Within ML-DFT-r2SCAN, NiV on a SiO2 substrate (remark: a learned potential made the glass) is found to have a unrelaxed work of separation of 1.2 J/m². Within ML-DFT-r2SCAN, Ta3La on an Al2O3 substrate (remark: a learned potential made the glass) is found to have a unrelaxed work of separation of 2.3 J/m². Within ML-DFT-r2SCAN, crystalline Cr3Nb on amorphous ZrO2 (remark: a learned potential made the glass) is found to have a unrelaxed work of separation of 3.5 J/m². Within ML-DFT-r2SCAN, crystalline Ti3ZrN4 on a HfO2 substrate, interfacial oxygen 4.5 nm⁻² (remark: a learned potential made the glass) is found to have a unrelaxed work of separation of 4.6 J/m². Within ML-DFT-r2SCAN, FeZn on a HfO2 substrate (remark: a learned potential made the glass) is found to have a unrelaxed work of separation of 1.0 J/m². crystalline Hf3WC4 on a ZrO2 substrate, interfacial oxygen 4.5 nm⁻² was studied in ML-DFT-r2SCAN (remark: a learned potential made the glass), where its unrelaxed work of separation equals 4.0 J/m². Within ML-DFT-r2SCAN, Hf3Ga on an Al2O3 substrate (remark: a learned potential made the glass) is found to have a unrelaxed work of separation of 2.8 J/m². Within ML-DFT-r2SCAN, crystalline Ag3Ti on amorphous HfO2 (remark: a learned potential made the glass) is found to have a unrelaxed work of separation of 2.3 J/m².